Learned estimates of DFT results for possibly hypothetical materials.

compound  space group  theory  remark  result
amorphous Mg₂₆.₈La₁₈.₆O₅₄.₆  -  ML-r2SCAN  a learned potential made the glass  formation energy per atom -3.05 eV/atom
B₂Al₃P₃S₃(1 1 1) surface  P4₂/m  ML-r2SCAN  -  ionization potential (IP) 5.73 eV